A fitted model's guesses for materials that may not exist (not simulated directly).

hexagonal Ca2Zn3IrSc3 (P-62m, no. 189) / ML-r²SCAN / formation energy: -0.38 eV/atom
monoclinic Pt3ScSi2(20-1) surface (C2/m, no. 12) / ML-r²SCAN / surface energy: 1.51 J/m2
K9Rb3Be8Sb4O24 (R-3c) / ML-r²SCAN / shear modulus: 31.5 GPa
rhombohedral YCaAsS(0001) surface (R3m, no. 160), from the bulk band edges / ML-HSE / ionization potential: 2.90 eV
Mg2Sn (P63/mmc) / ML-HSE / predicted band gap: 0.00 eV
tetragonal Rh2KGe2 (I4/mmm, no. 139) / ML-r²SCAN / predicted band gap: 0.00 eV
monoclinic Sb4Se3S3 (P2_1/m, no. 11) / ML-r2SCAN+rVV10 / shear modulus: 14.3 GPa
orthorhombic Ga4Ni5La2 (Fmmm, no. 69) / ML-r²SCAN / predicted band gap: 0.00 eV
monoclinic Ag2InZr4K2F23 (P2_1/c, no. 14) / ML-r²SCAN / static dielectric constant: 8.7
F-43m ZnS(110) on R-3c NdAlO3(10-14) / ML-r2SCAN+rVV10 with HSE06 band edges (remark: 4f levels left out) / valence offset (film less substrate): 2.16 eV
cubic KCl(100)/tetragonal InPS4(100) interface / ML-r2SCAN+rVV10 with HSE06 band edges / valence offset (film less substrate): 0.10 eV
tetragonal CdTl3K5S5O18 (P4bm, no. 100) / ML-HSE / electronic permittivity: 2.69
NaNb0.25Sb0.75O3/Ba0.5Pb0.5Zr0.75Ge0.25O3 interface, coherently strained to (001)-oriented SrTiO3 / an ML model of a dielectric-dependent hybrid+SOC (remark: this method failed a lab check) / electron barrier from the first layer into the second: 1.29 eV
trigonal GaCr2Zr3(01-11) surface (P-3m1, no. 164) / ML-r²SCAN / surface energy: 1.84 J/m2
rhombohedral Ti15MnS32 (R-3m, no. 166) / ML-r²SCAN / formation energy: -1.42 eV/atom
melt-quenched amorphous Y0.38Si0.28Sc0.2La0.14O1.64 / an ML model of a learned potential / density: 4.45 g/cm³